Estimates, from a fitted model

# ML-estimated longitudinal velocity [m/s]; ML-estimated coefficient of thermal conductivity [W/(m K)]; ML-estimated volume per atom [Å³]
Ba(KO)2 = 4100, 2.00, 21.8
Li3PrB2O6 = 6360, 2.19, 10.32
NaTbSe2 = 3800, 2.53, 25.8
GdAgTeS = 3500, 0.79, 25.6
Na2EuBiSe2S2 = 3400, 1.01, 25.3
Ba0.42Ni4Sb10.56Sn1.44 = 4200, 12.4, 23.0
GaSb0.1P0.9 = 5837, 23.0, 21.0
BaBiSO = 3400, 1.24, 25.2
BaBiTe2.99Se0.01 (P2_12_12_1) = 2800, 0.487, 36.3
dibarium germanate = 4500, 2.17, 17.03
InTaN2 = 5331, 11.1, 12.94
Ba0.92Ni4Sn6.5Sb5.5 = 4300, 17.3, 23.1
Co3GeC2 (P6_3/mmc) = 6530, 19.9, 9.79
KNi2I5 = 2300, 0.95, 33.2
Nb2AlB (P63/mmc) = 7215, 38.5, 14.53
AgSbRu = 4300, 13.2, 17.97